| Crystal | Symmetry | System | Theory | Remark | Result |
|---|---|---|---|---|---|
| LiBeP | P4/nmm | (001) slab | ML-DFT-r2SCAN | - | ionization potential 3.14 eV |
| amorphous Al82Si18 oxide | - | - | ML-r2SCAN+rVV10 | a learned potential made the glass | formation energy -3.16 eV/atom |
| Ti(0001) on LiTaO3(11−20) (lithium niobate structure) | - | - | ML-r2SCAN+rVV10 with HSE06 band edges | - | electron barrier 0.86 eV |
| orthorhombic Ta3I7 (001) with a bct In (001) overlayer | - | - | ML-r2SCAN+rVV10 with HSE06 band edges | this method failed a lab check | electron barrier 0.36 eV |
| Ti4GeN2In | P-6m2 | - | ML-DFT-r2SCAN | - | plasma frequency 3.93 eV |
| ZrGa4C4 | P-3m1 | (0001) slab | ML-RPBE | - | adsorption energy of H by RPBE 0.05 eV |
| PdGa–CdZnTe2 (110) interface | - | - | ML-DFT-r2SCAN | - | interface energy 0.89 J/m² |
| Ru2PS3 | P2_1 | (100) slab | ML-DFT-r2SCAN | - | adsorption energy of H by r2SCAN -0.41 eV |